non-crystalline GeSiSbSeS (atomic ratio Ge:Si:Sb:Se:S = 17:16:10:23:34) by ML-r²SCAN+D3 (remark: a learned potential made the glass) -> energy of formation per atom -0.34 eV per atom
amorphous Si27Ge23Se38Te12 by ML-r²SCAN+D3 (remark: a learned potential made the glass) -> energy of formation per atom -0.12 eV per atom
non-crystalline La–Si–Mg–Sc–O (19.5 at.% La, 9.1 at.% Si, 8 at.% Mg, 3.2 at.% Sc and 60.2 at.% O) by ML-r²SCAN (remark: a learned potential made the glass) -> energy of formation per atom -3.40 eV per atom
non-crystalline AsSbSe (atomic ratio As:Sb:Se = 9:15:76) by ML-r²SCAN+D3 (remark: a learned potential made the glass) -> energy of formation per atom -0.01 eV per atom
amorphous Si84Ta10Y6 oxide by ML-r²SCAN (remark: a learned potential made the glass) -> energy of formation per atom -2.97 eV per atom
non-crystalline SbTeS (atomic ratio Sb:Te:S = 18:16:66) by ML-r²SCAN+D3 (remark: a learned potential made the glass) -> energy of formation per atom -0.02 eV per atom
non-crystalline GaGeSeS (atomic ratio Ga:Ge:Se:S = 26:15:11:48) by ML-r²SCAN+D3 (remark: a learned potential made the glass) -> energy of formation per atom -0.53 eV per atom
non-crystalline Si–Ta–O–N (31 at.% Si, 5.5 at.% Ta, 39.4 at.% O and 24.2 at.% N) by ML-r²SCAN (remark: a learned potential made the glass) -> energy of formation per atom -2.09 eV per atom
amorphous Se16Te84 by ML-r²SCAN+D3 (remark: a learned potential made the glass) -> energy of formation per atom 0.11 eV per atom
amorphous Al39Ta35Mg17Ti9 oxide by ML-r²SCAN (remark: a learned potential made the glass) -> energy of formation per atom -3.02 eV per atom
non-crystalline Si–Sr–Al–O (19.1 at.% Si, 14 at.% Sr, 5.8 at.% Al and 61 at.% O) by ML-r²SCAN (remark: a learned potential made the glass) -> energy of formation per atom -3.14 eV per atom
amorphous Te47Sc34Ti19 oxynitride with 37% N by ML-r²SCAN (remark: a learned potential made the glass) -> energy of formation per atom -1.75 eV per atom
non-crystalline Si–Sr–O (31.5 at.% Si, 2.7 at.% Sr and 65.8 at.% O) by ML-r²SCAN (remark: a learned potential made the glass) -> energy of formation per atom -2.95 eV per atom
amorphous Ge32As17Te15S36 by ML-r²SCAN+D3 (remark: a learned potential made the glass) -> energy of formation per atom -0.08 eV per atom
non-crystalline AsTeSe (atomic ratio As:Te:Se = 26:45:29) by ML-r²SCAN+D3 (remark: a learned potential made the glass) -> energy of formation per atom 0.07 eV per atom
non-crystalline Si–Ti–O–N (32.2 at.% Si, 3.2 at.% Ti, 52.3 at.% O and 12.3 at.% N) by ML-r²SCAN (remark: a learned potential made the glass) -> energy of formation per atom -2.50 eV per atom
non-crystalline AsSeS (atomic ratio As:Se:S = 38:10:52) by ML-r²SCAN+D3 (remark: a learned potential made the glass) -> energy of formation per atom -0.04 eV per atom
non-crystalline Ti–Sc–Si–O (25.9 at.% Ti, 7.3 at.% Sc, 1.4 at.% Si and 65.5 at.% O) by ML-r²SCAN (remark: a learned potential made the glass) -> energy of formation per atom -2.90 eV per atom
non-crystalline AsTe (atomic ratio As:Te = 21:79) by ML-r²SCAN+D3 (remark: a learned potential made the glass) -> energy of formation per atom 0.12 eV per atom
non-crystalline SiTe (atomic ratio Si:Te = 37:63) by ML-r²SCAN+D3 (remark: a learned potential made the glass) -> energy of formation per atom 0.01 eV per atom
non-crystalline Si–Ti–O (22.7 at.% Si, 10.7 at.% Ti and 66.7 at.% O) by ML-r²SCAN (remark: a learned potential made the glass) -> energy of formation per atom -2.94 eV per atom
non-crystalline GeAsTe (atomic ratio Ge:As:Te = 19:33:48) by ML-r²SCAN+D3 (remark: a learned potential made the glass) -> energy of formation per atom 0.10 eV per atom
non-crystalline Si–Mg–Sc–O–N (25 at.% Si, 11.7 at.% Mg, 2.3 at.% Sc, 52.4 at.% O and 8.5 at.% N) by ML-r²SCAN (remark: a learned potential made the glass) -> energy of formation per atom -2.67 eV per atom
non-crystalline GeSiSe (atomic ratio Ge:Si:Se = 34:9:57) by ML-r²SCAN+D3 (remark: a learned potential made the glass) -> energy of formation per atom -0.21 eV per atom